{"formula": "Bi2NWZr4", "sg": "P-3m1, no. 164", "xc": "ML-DFT (r2SCAN)", "spectral position of the reflectivity minimum [nm]": 491}
{"formula": "C11H13Sb5O6", "sg": "P-1, no. 2", "xc": "ML-r2SCAN+SOC", "α (VB spin splitting) [eV Å]": 0.0000}
{"formula": "CdInPr", "sg": "Pmn21, no. 31", "xc": "ML-DFT (r2SCAN)", "reflectivity at 650 nm [%]": 54.4}
{"formula": "Ba2Fe4GePd15Zn2", "sg": "P-3m1, no. 164", "xc": "ML-DFT (r2SCAN)", "DOS(E_F) [per eV per atom]": 0.432}
{"formula": "Ba2TiIn3IrC", "sg": "I4/mmm", "xc": "ML-DFT (r2SCAN)", "resistivity scaling figure of merit ρλ for the best axis [×10⁻¹⁶ Ω m²]": 21.5}
{"formula": "ordered Cd0.5Zn0.5Te (1 1 0) surface", "sg": "I-42d, no. 122", "xc": "ML-r2SCAN+rVV10", "mean tensile surface stress (τ_11 + τ_22)/2 [N/m]": 0.30}
{"formula": "Al4Rh3Ru", "sg": "P4/mmm, no. 123", "xc": "ML-DFT (r2SCAN)", "reflectivity at 550 nm [%]": 45.5}
{"formula": "NaInCl4", "sg": "C2/m", "xc": "ML-r2SCAN+SOC", "spin splitting of the valence band [meV]": 0.00}
{"formula": "ZrTbFe2", "sg": "Fm-3m", "xc": "ML-DFT (r2SCAN)", "transverse sound velocity [km s⁻¹]": 1.74}
{"formula": "AgAu4BaNb8Zn4", "sg": "R-3m, no. 166", "xc": "ML-DFT (r2SCAN)", "cohesive energy per atom with spin-orbit coupling (SOC) [eV per atom]": 4.33}
{"formula": "ordered Ba0.75Sr0.25B6", "sg": "P4/mmm, no. 123", "xc": "ML-DFT (r2SCAN)", "average acoustic velocity [km s⁻¹]": 6.21}
{"formula": "Li2MnSnTe4", "sg": "Pc, no. 7", "xc": "ML-DFT (r2SCAN)", "maximum local magnetic moment [Bohr magnetons]": 4.4}